Estimates from a network trained on simulations (not calculations).

Formula	Symmetry	Theory	Result
Zr2OsSn	P4/mmm	ML-r²SCAN	reflectance at 650 nm 55 %
AgGaTe2	Pnma	ML-r²SCAN+rVV10	bulk modulus under hydrostatic loading 35 GPa